{"compound": "Ag2AlGaS4", "space_group": "No. 82", "system": "missing S atom, in the growth that favours it most", "method": "ML-r²SCAN with HSE06 band edges", "remark": "further charges may be stable", "E_f(q = 0, EF = E_VBM) [eV]": 1.90}
{"compound": "Ag2MgGeS4", "space_group": "No. 82", "system": "C-on-Ge substitution, in the growth that favours it most", "method": "ML-r²SCAN with HSE06 band edges", "remark": "further charges may be stable", "E_f(q = 0, EF = E_VBM) [eV]": 1.88}
{"compound": "Ag9As3Pd2Se14", "space_group": "P21", "system": "interstitial H, in the growth that favours it most", "method": "ML-r²SCAN with HSE06 band edges", "remark": "further charges may be stable", "E_f(q = 0, EF = E_VBM) [eV]": 1.41}
{"compound": "Zr3O3N2", "space_group": "No. 8", "system": "C-on-N substitution, in the growth that favours it most", "method": "ML-r²SCAN with HSE06 band edges", "remark": "further charges may be stable", "E_f(q = 0, EF = E_VBM) [eV]": 3.25}